amorphous In0.54Mg0.25Al0.21O1.375 was studied in ML-DFT (r2SCAN) (remark: a learned potential made the glass), where its low-frequency dielectric constant equals 13.1.
Within ML-DFT (r2SCAN), amorphous Al0.82Ti0.18OxNy (N/(N+O) = 0.24) (remark: a learned potential made the glass) is found to have a low-frequency dielectric constant of 11.8.